Q: What does ML-G0W0 with spin-orbit coupling give for tetragonal Zn2SiTe4 (I-4)?
A: The predicted band gap is 1.74 eV.

Q: What does ML-r2SCAN+rVV10 with HSE06 band edges give for monolayer ZrS2 on Pd(100) (remark: this method failed a lab check)?
A: The electron barrier is 0.63 eV.